{"formula": "Li3GeTe2", "sg": "P21", "xc": "ML-r2SCAN", "resistivity ρ at 300 K [uOhm cm]": 62}
{"formula": "V on a BP(001) substrate", "xc": "ML-r2SCAN", "areal energy density of the interface [J m⁻²]": 0.61}
{"formula": "ZnCdSn2Au4S8", "sg": "P21", "case": "sulfur-on-gold antisite (S_Au), at the chemical potential limit most favorable to the defect", "xc": "ML-r²SCAN+rVV10 with HSE06 band edges", "remark": "further charges may be stable", "energy of defect formation with the Fermi level at the gap centre [eV]": 1.38}
{"formula": "Sc6PtCr5", "sg": "Immm", "case": "(121) surface", "xc": "ML-r2SCAN", "surface energy per unit area [J m⁻²]": 1.46}
{"formula": "amorphous Si0.74P0.11K0.08Al0.07Ox", "xc": "ML-r²SCAN+rVV10", "remark": "a learned potential made the glass", "formation energy [eV atom⁻¹]": -2.89}
{"formula": "amorphous As58Y24Mg13Ti5 oxide", "xc": "an ML model of a learned potential", "density (d) [g/cc]": 4.09}
{"formula": "Cs2RbAcF6", "sg": "Immm", "xc": "ML-r²SCAN+rVV10", "effective mass (holes) [m0]": 3.4}
{"formula": "ZnCaCr2O8", "sg": "I-4m2", "case": "calculated at 300 K", "xc": "ML-r2SCAN", "lattice thermal conductivity κ_pure of isotopically pure material [W m⁻¹ K⁻¹]": 1.62}
{"formula": "amorphous Sb53As10Te37", "xc": "ML-r²SCAN with HSE06's shift", "remark": "a learned potential made the glass; this method failed a lab check", "estimated Tauc optical gap [eV]": 0.37}
{"formula": "ScIn3S6", "sg": "I41/amd", "case": "neutral S vacancy, S-rich", "xc": "ML-r2SCAN", "defect formation enthalpy ΔHf [eV]": 2.22}
{"formula": "CaMn4Bi2", "sg": "Cmmm", "xc": "ML-PBEsol", "estimated band-gap energy [eV]": 0.00}
{"formula": "SrF2(110)/CuSbS2(001) heterojunction", "xc": "ML-r²SCAN+rVV10 with HSE06 band edges", "VBO (SrF2 − CuSbS2) [eV]": -3.80}
{"formula": "Zr2Si4Pd3Rh", "sg": "Immm", "xc": "ML-r2SCAN", "compression modulus [GPa]": 182}
{"formula": "amorphous Al0.47In0.45Si0.08Ox", "xc": "ML-r2SCAN", "remark": "a learned potential made the glass", "static dielectric constant": 11.3}
{"formula": "Sc2GaAlTe6", "sg": "Pmn21", "xc": "ML-r2SCAN", "high-frequency dielectric constant ε∞ (r2SCAN)": 8.5}
{"formula": "a-SiO2/a-HfO2 interface with Zr–Rb oxide interlayer (cation ratio 75:25)", "xc": "ML-r2SCAN", "remark": "a learned potential made the glass; this method failed a lab check; the HfO2 is largely crystalline", "gate threshold voltage shift [V]": -0.674}